MgN₂Ti(112) slab (#115) / ML-r2SCAN / VBM depth below vacuum 4.21 eV